Crystal, Space group, Case, Method, Remark, IP [eV]
Tl2Nb3RbI12O3(100) surface, "C2, No. 5", -, ML-DFT (r2SCAN), -, 6.21
SnHg2Se2Br2(100) surface, "P21/c, No. 14", -, ML-r²SCAN+rVV10, -, 5.82
CuLi3S2(001) surface, "Ibam, No. 72", -, ML-DFT (r2SCAN), -, 4.12
Mo3In2La4O18(10-1) surface, "P21, No. 4", -, ML-DFT (r2SCAN), -, 6.49
W2Cr2InO3F9(10-10) surface, "R32, No. 155", -, ML-r²SCAN+U, -, 5.43
Sn8Ca15Se2O28(010) surface, "Imm2, No. 44", -, ML-r²SCAN+rVV10, -, 4.30
Cs3SiGe2Se6(1-10) surface, "P-1, No. 2", -, ML-DFT (r2SCAN), -, 4.17
Bi2CdK4(10-14) surface, "R-3m, No. 166", -, ML-DFT (r2SCAN), -, 2.83
PtMg2O4(110) surface, "P4122, No. 91", -, ML-DFT (r2SCAN), -, 5.24
Ir2Nd5O12(111) surface, "C2/m, No. 12", -, ML-r²SCAN+rVV10, 4f levels left out, 4.62
Fe17InO24, Imm2, (110) surface, ML-DFT (r2SCAN), -, 4.44
MgSrCs5Br5F4(10-17) surface, "R3m, No. 160", -, ML-DFT (r2SCAN), -, 5.43
Ir3Zn2Li2F20(10-1) surface, "P-1, No. 2", -, ML-DFT (r2SCAN), -, 7.86
Hg2Si7S16(110) surface, "I-42m, No. 121", -, ML-DFT (r2SCAN), -, 6.19
NaSrBiMoO6, Pna21, (100) surface, ML-DFT (r2SCAN), -, 6.54
ZrTiO4, I41/a, (101) surface, ML-DFT (r2SCAN), -, 6.66
KY(TeO3)2, Pnma, (011) surface, ML-DFT (r2SCAN), -, 5.43
RbCu2VSe2S2, Ama2, (100) surface, ML-DFT (r2SCAN), -, 3.90
Mn2Na2Se3(010) surface, "Pm, No. 6", -, ML-DFT (r2SCAN), -, 4.75
ordered Rb1.5Na0.5Se(211) surface, "Ibam, No. 72", -, ML-DFT (r2SCAN), -, 2.99
K4Si5O12(100) surface, "I-4, No. 82", -, ML-DFT (r2SCAN), -, 5.04
Cd3Nb4Ta2O18(10-11) surface, "P-31m, No. 162", -, ML-DFT (r2SCAN), -, 7.62
ordered Sr3SbAs0.5P0.5(11-2) surface, "P21/c, No. 14", -, ML-r²SCAN+rVV10, -, 3.05
LiSiC2(1-11) surface, "P-1, No. 2", -, ML-DFT (r2SCAN), -, 3.86